Estimated by a model fitted to DFT

ML-DFT (r2SCAN) gives diffusion of interstitial As in bixbyite In₂O₃ (q=+1) a migration barrier of 1.15 eV.
ML-predicted DFT (r2SCAN) gives diffusion of interstitial Co in rhombohedral TaLiO₃ (q=+2) a migration barrier of 1.69 eV.